Machine-learning estimates, not calculations

C-type Y2O3, germanium at an yttrium site paired with a P_Y substitution / ML-predicted HSE06 (remark: shallow levels aren't counted) / ε(-3/-4) referenced to the valence band edge: 5.58 eV
wurtzite GaN [P63mc], Fe at an interstitial site as a nearest neighbour of Co at an interstitial site / ML-predicted HSE06 (remark: shallow levels aren't counted) / ε(+4/+3) − E_V: 0.11 eV
germanium, antimony replacing a germanium atom next to a Li_i interstitial / ML-predicted HSE06 / binding energy (positive if they attract) (between neutral defects): -0.08 eV
wurtzite AlN, extra Ni atom between lattice sites immediately neighbouring Hf on the Al sublattice / surrogate HSE06 / fixed-charge binding energy (q = -1): 1.04 eV
4H-SiC [P63mc], first-neighbour pair formed by the Ag_Si substitutional defect and the Si monovacancy / ML-predicted HSE06 (remark: shallow levels aren't counted) / transition level above valence band (-2/-3): 2.45 eV
α-Al2O3, Si_Al substitution beside a nickel atom occupying an aluminum site / ML-estimated HSE06 / binding energy (positive if they attract) (between neutral defects): 6.16 eV
zinc-blende ZnSe [F-43m], P on Se's site next to interstitial Cl / estimated HSE06 / binding energy (positive if they attract) (P_Se(+1) + Cl_i(+1) → P_Se–Cl_i(+2)): 0.69 eV
beta-Ga2O3 [C2/m], O in place of one Ga atom next to an extra, interstitial Ni atom / ML-estimated HSE06 / binding energy at E_F = mid-gap: 1.58 eV
zinc-blende GaAs, Nb at a site normally held by Ga with interstitial F as its nearest neighbour / ML-HSE06 (remark: shallow levels aren't counted) / thermodynamic 0/-1 level above the valence band: 0.96 eV
fluorite CaF2, C on F's site next to a vacancy of Ca / surrogate HSE06 (remark: shallow levels aren't counted) / position of the 0/-1 level above the VBM: 5.45 eV
2H-MoS2 [P63/mmc], Sb on Mo's site next to Sn on Mo's site / ML-estimated HSE06 / binding energy of the complex formed via Sb_Mo(-1) + Sn_Mo(-2) → Sb_Mo–Sn_Mo(-3): -0.76 eV
hexagonal La2O3 [P-3m1], nearest-neighbor pair of a beryllium atom at an interstitial site and substitutional nitrogen on the oxygen sublattice / estimated HSE06 / binding energy (positive if they attract) (N_O(+4) + Be_i(+2) → N_O–Be_i(+6)): -0.79 eV